Surrogate-model predictions

With ML-estimated r²SCAN+rVV10, we obtain for cubic ZrN(100)/tetragonal TiSb₂(101) a work of separation of 1.74 J/m².